Output of a DFT surrogate for real and hypothetical materials (not calculations)

| Formula | Symmetry | Theory | Remark | Result |
|---|---|---|---|---|
| NaHf2P3O12 | R-3c | ML-HSE | - | estimated E_g 7.05 eV |
| B-terminated aluminium diboride-structured ScB2 (0001)/Cd (0001) interface | - | ML-r2SCAN+rVV10 | this method failed a lab check | interfacial work of separation 2.18 J m⁻² |
| Sr2Al6O11 | Pnnm | ML-r²SCAN | - | formation energy per atom -3.33 eV per atom |
| KTaO3 (110) (Pm-3m) grown on NiSi (001) (Pnma) | - | ML-r2SCAN+rVV10 | this method failed a lab check | interfacial work of separation 1.52 J m⁻² |
| In2Pd | Fddd | ML-r²SCAN | - | plasma frequency ω_p 5.81 eV |
| C4Os2N(1 0 0) | Fd-3m | ML-r²SCAN | - | WF 5.16 eV |
| Cu2Co2Ba3O8 | P63/mmc | ML-HSE | - | estimated E_g 2.19 eV |
| HfMgSeS2 | P4/mmm | ML-r2SCAN+rVV10 | - | conduction-band effective mass 0.32 mₑ |